Estimates for ideal, clean interfaces

Fm3̄m TaN (100)/P6₃/mmc Tl (0001) by estimated r2SCAN+rVV10 => ideal work of separation (W_sep) 1.02 J m⁻²
P6/mmm SrAg₅ (0001)/P6/mmm YB₂ (112̄0) by estimated r2SCAN+rVV10 => ideal work of separation (W_sep) 2.13 J m⁻²
P63/mmc WSe2(0001) on P-3m1 CaCd2P2(0001) by estimated r2SCAN+rVV10 => ideal work of separation (W_sep) 0.46 J m⁻²
R3̄c Cr₂O₃ (0001)/P6̄m2 GaSe (0001) by estimated r2SCAN+rVV10 => ideal work of separation (W_sep) 0.41 J m⁻²